# Approximate values from a learned model for materials that may not exist

At the ML-r²SCAN+rVV10 level, a tetragonal NaBa2BiTe(102) slab (P4/nmm) (from the bulk band edges) shows an E_vac − E_VBM of 3.3 eV.

At the ML-r²SCAN+rVV10 level, glassy La2O3-HfO2-ZrO2-TiO2 (molar ratio 23.5:42:22.2:12.3) (remark: a learned potential made the glass) shows a density (d) of 6.9 g/cc.

At the ML-r²SCAN+rVV10 with HSE06 band edges level, I4/mmm Ca4Bi2O(001) on F-43m GaAs(110) shows a valence band offset E_v(film) − E_v(substrate) of 0.9 eV.

According to ML-r2SCAN, glassy Ta2O5-HfO2 (26.1 mol% HfO2, balance Ta2O5) (remark: a learned potential made the glass) has a dielectric constant κ (static) of 19.

According to ML-r²SCAN with hybrid band edges, GaP covered by Ti0.7B0.3O1.85 (remark: a learned potential made the glass; this method failed a lab check) has a conduction band offset (CBO, the insulator relative to the semiconductor) of 0.4 eV.

At the ML-r2SCAN level, the (151) surface of YNiSi3 (Cmmm) shows a vacuum work function of 4.0 eV.

At the ML-r²SCAN+rVV10 with HSE06 band edges level, an AlF3(10-14)/In4Te3(010) heterostructure shows a valence band offset E_v(film) − E_v(substrate) of -7.2 eV.

At the ML-HSE06+SOC level, In0.1875Ga0.8125As0.6875Sb0.3125/Al0.1875Ga0.8125As0.125P0.875 on a (110) InP substrate (remark: this method failed a lab check) shows a valence band offset E_v(first layer) − E_v(second layer) of 0.5 eV.

At the ML-r2SCAN level, trigonal ordered Na0.5Li0.5NbSe2 (P-3m1) shows a hole effective mass m_h* of 0.7 m_0.

According to ML-r2SCAN, a monoclinic Ta2IrSi2(221) slab (C2/m) has a vacuum work function of 4.6 eV.

At the ML-r²SCAN+rVV10 level, tetragonal AgMg2GaSe4 (I-42m) shows a formation energy from the elements of -1.0 eV atom⁻¹.

At the ML-r²SCAN+rVV10 level, monoclinic ordered MnSi0.5Ge0.5S3 (Pm) shows a formation energy from the elements of -0.8 eV atom⁻¹.